Machine-learning estimates, not calculations

At the estimated r²SCAN+rVV10 level, the FeNi(001)/LiZnN(110) interface (remark: this method failed a lab check: work of separation) shows a work of separation of 2.75 J/m².

At the estimated r²SCAN+rVV10 level, the hexagonal La(0001)/Zr(10-10) interface shows a work of separation of 2.58 J/m².

At the estimated r²SCAN+rVV10 level, the LaCu2(10-11)/CdBr2(0001) [4H polytype] interface (remark: this method failed a lab check: work of separation) shows a work of separation of 0.5 J/m².

According to estimated r²SCAN+rVV10, R-3m RbLuS2(0001) on P21/c BaO2H2(001) has a work of separation of 0.49 J/m².